## Ba4 C1 Ge3 N2 Te6 [P1̄, No. 2]
ML-r2SCAN results
clamped-ion dielectric permittivity ε(∞): 7.35

## Ta3Ag on amorphous HfSiO4 with 7 O/nm² between them
ML-r2SCAN results
remark: a learned potential made the glass; this method failed a lab check
gate electrode EWF: 4.49 eV